formula & theory & remark & work of separation [J/m²] \\
\hline
film of tetragonal SrMoO4(112) on trigonal Ce2N2Se(01-11) & ML-r2SCAN+rVV10 & this method failed a lab check & 0.91 \\
film of cubic NbN(100) on C49 HfGe2(010) & ML-r2SCAN+rVV10 & this method failed a lab check & 2.21 \\
P63/mmc Tl(10-10) on P63/mmc PdTe(10-10) & ML-r2SCAN+rVV10 & this method failed a lab check & 1.02 \\
film of TaN(10-10) [P-62m] on orthorhombic Mg2SiO4(100) & ML-r2SCAN+rVV10 & this method failed a lab check & 2.31 \\
film of orthorhombic Ba2ZnAs2(010) on trigonal Mg3Nb6O11(0001) & ML-r2SCAN+rVV10 & this method failed a lab check & 1.31 \\
film of cubic BP(110) on tetragonal TiSb2(110) & ML-r2SCAN+rVV10 & this method failed a lab check & 1.92 \\
film of rock-salt ThGe(100) on hexagonal YSi2(10-11) & ML-r2SCAN+rVV10 & this method failed a lab check & 1.70 \\
film of α-Al(111) on tetragonal Ag2BaGeS4(001) & ML-r2SCAN+rVV10 & this method failed a lab check & 0.77 \\
Fm-3m SnTe(100) on I-42d AgAlTe2(110) & ML-r2SCAN+rVV10 & this method failed a lab check & 0.38 \\
film of rhombohedral RbHoS2(0001) on L12 TmIn3(111) & ML-r2SCAN+rVV10 & this method failed a lab check & 0.27 \\
film of orthorhombic AlGaN2(100) [wurtzite (11-20)] on chalcopyrite-type ZnSnSb2(100) & ML-r2SCAN+rVV10 & this method failed a lab check & 0.86 \\
Fm-3m LaSe(100) on I4/mcm AgAuF4(100) & ML-r2SCAN+rVV10 & this method failed a lab check & 3.98 \\